Surrogate-model predictions

Formula & Space group & System & Method & Result \\
\hline
rutile SnO2 & - & Sc on the Sn site paired with a Ta atom occupying a Sn site & surrogate HSE06 & binding energy when E_F lies at the conduction band's bottom 0.74 eV \\
cubic BN & - & nearest-neighbour pair of one Na atom in place of a host B atom and one H atom in an interstitial position & ML-estimated HSE06 & energy lowering upon pairing, Na_B(-1) + H_i(+1) → Na_B–H_i(0) 3.11 eV \\
monoclinic ZrO2 & - & vacancy on the O sublattice and an interstitial N atom on neighbouring sites & surrogate HSE06 & defect-pair binding energy for v_O(+2) + N_i(+1) → v_O–N_i(+3) 0.57 eV \\
wurtzite GaN & P63mc & P-on-N substitution and Mn at a site normally held by Ga on neighbouring sites & ML-estimated HSE06 & energy released by the reaction Mn_Ga(+1) + P_N(0) → Mn_Ga–P_N(+1) 0.81 eV \\
monoclinic Ga2O3 & - & nearest-neighbor pair of an oxygen interstitial and substitutional silver on the gallium sublattice & ML-estimated HSE06 & fixed-charge binding energy (q = -1) 0.95 eV \\
hafnon (HfSiO4) & - & complex of a vacant Hf site and one Sn atom in place of a host Hf atom at nearest-neighbour separation & estimated HSE06 & binding energy (attraction positive) for Sn_Hf(0) + v_Hf(+2) → Sn_Hf–v_Hf(+2) -0.38 eV \\
molybdenite (MoS2) & P63/mmc & complex of As in place of one S atom and Si substituting for Mo & ML-predicted HSE06 & association energy for As_S(-1) + Si_Mo(-1) → As_S–Si_Mo(-2) -0.08 eV \\
diamond & - & complex of a single Mn interstitial and a single Re atom replacing C at nearest-neighbour separation & ML-HSE06 & equilibrium binding energy at the conduction band's bottom 3.22 eV \\
crystalline InGaZnO4, with Ga and Zn ordered in rows & - & Sb on the Ga sublattice with Sc occupying one Zn site as its nearest neighbour & ML-estimated HSE06 & binding energy at E_F = mid-gap -0.56 eV \\
α-quartz SiO2 & - & nearest-neighbour configuration of substitutional F on the O site and one C atom in an interstitial position & ML-predicted HSE06 & binding energy (positive if they attract) (F_O(+1) + C_i(0) → F_O–C_i(+1)) 1.68 eV \\
HfZrO4 & Pc & Zn_Zr substitution beside Ag replacing a Hf atom, an ordered alloy & estimated HSE06 & binding energy (positive if they attract) (between neutral defects) 0.99 eV \\
rutile GeO2 & - & nearest-neighbour configuration of Sb occupying one Ge site and the C_i defect & ML-predicted HSE06 & binding energy associated with Sb_Ge(+1) + C_i(0) + 2 e⁻ → Sb_Ge–C_i(-1) 0.33 eV \\